Surrogate-model predictions for possibly hypothetical materials.

When MoSbSe (P63mc) is calculated with ML-HSE06 with spin-orbit coupling where it matters, over all directions, the effective mass of electrons is 0.63 m_0.